Surrogate-model predictions for known or invented materials (not first-principles results).

the junction between CdS1−xTex (x = 0.375) and Hg0.4375Cd0.5625S0.6875Te0.3125 grown on GaSb(001) was studied in ML-HSE06 + SOC, where its estimated E_g(second layer) equals 0.7 eV.

Within ML-HSE06 + SOC, the junction between InAs1−xPx (x = 0.375) and CdS1−xSex (x = 0.3125) grown on InP(001) is found to have an estimated E_g(second layer) of 1.8 eV.

the junction between ZnxCd1−xSe (x = 0.625) and GaAs1−xSbx (x = 0.3125) grown on AlAs0.875P0.125(110) was studied in ML-HSE06 + SOC, where its estimated E_g(second layer) equals 0.9 eV.

Within ML-HSE06 + SOC, the junction between Al0.625Ga0.375As0.3125P0.6875 and In0.25Al0.75As0.8125P0.1875 grown on MgSe(001) is found to have an estimated E_g(second layer) of 1.8 eV.